# Output of a DFT surrogate for materials that may not exist (not calculations)

K2Co2PdO6 [#12] was studied in ML-r2SCAN+U, where its m_h* equals 5.9 mₑ.

ordered Ag2Se0.5S0.5 [#109] was studied in ML-r2SCAN and r2SCAN+rVV10, where its low-frequency dielectric constant equals 11.0.

PrP5O14 [#14] was studied in ML-r2SCAN, where its bulk modulus B equals 47.1 GPa.

YMg4Cu2 [#136] was studied in ML-r2SCAN, where its G equals 23.8 GPa.

Within ML-r2SCAN+rVV10 with HSE06 band edges, a C substitutional on As in BaGa2As2 [#14] (Δμ at the growth limit of lowest defect ΔH_f) (remark: further charges may be stable) is found to have a formation energy ΔE_f with the Fermi level at the center of the bandgap of 2.15 eV.

Within ML-r2SCAN+rVV10, C16H28NiN2O10S4 [#2] is found to have an average electron effective mass of 8.9 mₑ.

Within ML-r2SCAN with hybrid band edges, a film of a-Al0.7P0.3O1.8 on 4H-SiC (remark: a learned potential made the glass; this method failed a lab check) is found to have a conduction band offset (Al0.7P0.3O1.8 relative to 4H-SiC) of 2.14 eV.

Within ML-r2SCAN+rVV10, P2O3 [P21] (remark: without LO-TO splitting) is found to have a highest-frequency Γ mode without LO–TO splitting of 1062 cm⁻¹.

amorphous Ni78Cr6Si5B11 was studied in ML-r2SCAN (remark: a learned potential made the glass), where its ΔE_f equals -0.03 eV/atom.

a CaAgTeCl(101) slab [#129] was studied in ML-r2SCAN+rVV10, where its surface energy per unit area equals 0.48 J/m2.

a-SiO2/(Al,Lu)O_x/a-HfO2 (Al:Lu = 75:25 in the interlayer) was studied in ML-r2SCAN (remark: a learned potential made the glass; this method failed a lab check; the HfO2 is largely crystalline), where its threshold voltage shift equals 0.025 V.

Within ML-r2SCAN0, Li2BGaO4 [#225] is found to have an estimated bandgap energy of 7.37 eV.

a PdGa5(001) slab [#63] was studied in ML-r2SCAN, where its surface energy per unit area equals 0.70 J/m2.

Si on Cd's site in CdSiO3 [C2/c] was studied in ML-r2SCAN with HSE06 band edges (remark: further charges may be stable), where its (+/0) defect level above the top of the valence band equals 3.96 eV.

Within ML-r2SCAN, YRh5Ge [#123] is found to have an estimated bandgap energy of 0.00 eV.

Cr on Zn's site in Zn3TeS2 [Cc] was studied in ML-r2SCAN with HSE06 band edges (remark: further charges may be stable), where its (0/-) defect level above the top of the valence band equals 1.96 eV.

RbPdF4 [C2/c] was studied in ML-r2SCAN, where its low-frequency dielectric constant equals 6.43.

Within ML-r2SCAN with HSE06 band edges, a TiSb/AlN (0001) stack (remark: this method failed a lab check) is found to have an electron injection barrier of 2.09 eV.

A neutral vacancy on the S sublattice in Sr2In2S3 [#199] (S-rich growth conditions) was studied in ML-r2SCAN+rVV10, where its E_f equals 3.34 eV.

Within ML-r2SCAN+U+rVV10 and HSE06, TiVBr6 [#162] is found to have a low-frequency dielectric constant of 7.9.

a CuSe(110) slab [#135] was studied in ML-r2SCAN, where its surface energy per unit area equals 0.30 J/m2.

Within ML-HSE06, a Mg2O2(100) slab [#12] (from the bulk band edges) is found to have a VBM depth below vacuum of 6.22 eV.

Ti4TaPd [#12] was studied in ML-r2SCAN, where its G equals 54 GPa.

Within ML-r2SCAN with HSE06's shift, amorphous (ZrO2)0.933(Li2O)0.026(WO3)0.041 (remark: a learned potential made the glass; this method failed a lab check) is found to have an estimated Tauc bandgap E_g of 4.68 eV.